formula	symmetry	method	effective mass (holes) [m0]
Ag3Sc3Zr3S8O4	P2_12_12, orthorhombic	ML-hybrid DFT (HSE06)	0.95
BrF5	Cmc21	ML-r²SCAN+rVV10	3.9